Estimates for ideal, clean interfaces

- Hf(0001)/Ti-terminated Ti$_{3}$SiC$_{2}$(0001) interface: estimated r2SCAN+rVV10 (remark: this method has passed no lab check, and failed one on pairs that react) work of separation W$_{sep}$ 4.08 J/m²
- cubic LuRh$_{2}$(100) on 4H SiC(11$\bar{2}$0): estimated r2SCAN+rVV10 (remark: this method failed a lab check: work of separation) work of separation W$_{sep}$ 3.36 J/m²
- P213 PdGa(100) on Fm-3m YSb(100): estimated r2SCAN+rVV10 work of separation W$_{sep}$ 1.43 J/m²
- P4/mmm NbIr(100) on I4/mcm V5Si3(110): estimated r2SCAN+rVV10 work of separation W$_{sep}$ 5.29 J/m²
- La(001)/4H-type SiC(10$\bar{1}$0) interface: estimated r2SCAN+rVV10 (remark: this method failed its lab check) work of separation W$_{sep}$ 3.25 J/m²
- tetragonal ZrAl$_{3}$(001) on hexagonal Ti$_{2}$InN(0001): estimated r2SCAN+rVV10 work of separation W$_{sep}$ 4.01 J/m²
- Fm-3m NbN(100) on Fm-3m Ag(110): estimated r2SCAN+rVV10 work of separation W$_{sep}$ 1.46 J/m²
- fcc Ni(100) on monoclinic HfS$_{3}$(001): estimated r2SCAN+rVV10 (remark: this method failed a lab check: work of separation) work of separation W$_{sep}$ 2.33 J/m²
- L12 ScRh$_{3}$(111) on hexagonal LiPd(0001): estimated r2SCAN+rVV10 work of separation W$_{sep}$ 3.41 J/m²
- CsCl-type LiTl(100) on spinel MgIn$_{2}$S$_{4}$(100): estimated r2SCAN+rVV10 (remark: this method failed a lab check: work of separation) work of separation W$_{sep}$ 1.57 J/m²
- rhombohedral NiBr2(0001)/rhombohedral BaSnF6(11-20) stack: estimated r2SCAN+rVV10 work of separation W$_{sep}$ 0.19 J/m²
- cubic Mo$_{3}$Si(111) on perovskite Ti$_{3}$AlC(111): estimated r2SCAN+rVV10 work of separation W$_{sep}$ 4.38 J/m²